Surrogate-model predictions

Crystal; Case; Functional; Result
germanium; one C atom in an interstitial position paired with a single Be interstitial at nearest-neighbour distance; ML-HSE06; binding energy (positive if they attract) (between neutral defects) 1.95 eV
zinc-blende GaAs; iron atom occupying a gallium site paired with an indium atom occupying a gallium site; ML-predicted HSE06; energy lowering upon pairing, Fe_Ga(0) + In_Ga(0) → Fe_Ga–In_Ga(0) 0.04 eV